# Neural-network predictions for materials that may not exist

We ran ML-r²SCAN+rVV10 with HSE06 band edges on Rh(111) on top of antifluorite-structured Na2O(111) and found that its Schottky barrier to the conduction band is 2.58 eV.
We ran ML-r²SCAN+rVV10 with HSE06 band edges on Ti(0001) on top of berlinite-structured AlPO4(10−12) and found that its Schottky barrier to the conduction band is 2.63 eV.
When Pd(111) on top of zircon-structured YVO4(110) is calculated with ML-r²SCAN+rVV10 with HSE06 band edges, the Schottky barrier to the conduction band is 0.76 eV.
When Al(111) on top of zircon-structured YPO4(100) is calculated with ML-r²SCAN+rVV10 with HSE06 band edges, the Schottky barrier to the conduction band is 2.91 eV.
When K(110) on top of rutile-structured ZnF2(110) is calculated with ML-r²SCAN+rVV10 with HSE06 band edges, the Schottky barrier to the conduction band is 0.22 eV.
When RuAl(110) on top of orthorhombic perovskite-structured CaZrO3(001) is calculated with ML-r²SCAN+rVV10 with HSE06 band edges, the Schottky barrier to the conduction band is 1.88 eV.
When Mo(110) on BaO-ended BaZrO3(001) (cubic perovskite structure) is calculated with ML-r²SCAN+rVV10 with HSE06 band edges, the Schottky barrier to the conduction band is 1.01 eV.
We ran ML-r²SCAN+rVV10 with HSE06 band edges on Rh(111) on top of B-type pentoxide-structured Ta2O5(100) and found that its Schottky barrier to the conduction band is 1.21 eV.
We ran ML-r²SCAN+rVV10 with HSE06 band edges on Ru(0001) on top of orthorhombic perovskite-structured LaGaO3(100) and found that its Schottky barrier to the conduction band is 2.13 eV.
When CuAu(101) on top of Ga2O3(010) (β-gallia type) is calculated with ML-r²SCAN+rVV10 with HSE06 band edges, the Schottky barrier to the conduction band is 1.52 eV.
When Al3Sc(111) on top of Si-ended X1 oxyorthosilicate-structured La2SiO5(010) is calculated with ML-r²SCAN+rVV10 with HSE06 band edges, the Schottky barrier to the conduction band is 1.68 eV.
We ran ML-r²SCAN+rVV10 with HSE06 band edges on Ag(001) on NaF(110) (rock salt structure) and found that its Schottky barrier to the conduction band is 3.65 eV.
When AgMg(110) on top of lithium niobate-structured LiTaO3(11−20) is calculated with ML-r²SCAN+rVV10 with HSE06 band edges, the Schottky barrier to the conduction band is 0.80 eV.
We ran ML-r²SCAN+rVV10 with HSE06 band edges on Mg(0001) on top of fluorite-structured SrF2(111) and found that its Schottky barrier to the conduction band is 2.14 eV.
We ran ML-r²SCAN+rVV10 with HSE06 band edges on Ni(111) on top of orthorhombic perovskite-structured YAlO3(010) and found that its Schottky barrier to the conduction band is 4.12 eV.
We ran ML-r²SCAN+rVV10 with HSE06 band edges on CuPd(110) on top of calcite-structured MgCO3(10−14) and found that its Schottky barrier to the conduction band is 3.01 eV.